ML estimates for real and hypothetical materials:

Sr8Sn3PbC12 (P-1) by ML-DFT (r2SCAN) → mean linear thermal expansion at 300 K 10.5 ppm/K
Li2Cd3Si2O8 (I4mm) by ML-r2SCAN+U → bulk modulus 92 GPa
Cs5Tl8In12As15S10 (P-1) by ML-G0W0 with spin-orbit coupling → estimated band gap 0.99 eV
Y4In6Pd9Se8O (P21/c), (001)-oriented surface by ML-DFT (r2SCAN) → work function 4.88 eV
non-crystalline Ba–B–Se (50 at.% Ba, 15 at.% B and 35 at.% Se) by ML-DFT (r2SCAN) (remark: a learned potential made the glass) → static dielectric constant 16.1
body-centered cubic wolfram, isolated Al solute atom by ML-DFT (r2SCAN) → heat of solution from its element 0.02 eV
TeMg2 (P63/mmc) by ML-DFT (r2SCAN) → bulk modulus 37.4 GPa
RaBr3 (Pmmn) by ML-DFT (r2SCAN) → shear modulus 7.6 GPa
Cs2BiSb2 (P1), at 300 K by ML-DFT (r2SCAN) → isotopically pure lattice thermal conductivity 0.270 W/(m K)
Hg0.25Cd0.5625Mg0.1875Te/Al0.5In0.5As heterojunction, (001) orientation, at the in-plane lattice constant of GaSb by ML-HSE06+SOC (remark: this method failed a lab check) → electron barrier from the first layer into the second -0.21 eV
hexagonal Zr5Al3C(10-10)/cubic BeS(110) by ML-r2SCAN+rVV10 with HSE06 band edges (remark: this method failed a lab check) → electron barrier 1.24 eV
PdZnAs (F-43m), (100)-oriented surface by ML-DFT (r2SCAN) → work function 4.66 eV
Pb(111)/scheelite-type CaMoO4(001) interface by ML-r2SCAN+rVV10 (remark: this method failed a lab check) → work of separation 0.32 J/m²
lanthanum orthovanadate (I41/amd), In_O by ML-r2SCAN with HSE06 band edges (remark: further charges may be stable) → transition level above valence band (+1/0) 3.41 eV
InCr5Se8 (Cm) by ML-DFT (r2SCAN) → estimated band gap 0.41 eV
double-layer Mg2Al2S5 by ML-r2SCAN+rVV10 (remark: this method failed a lab check) → work of separation 0.246 J/m²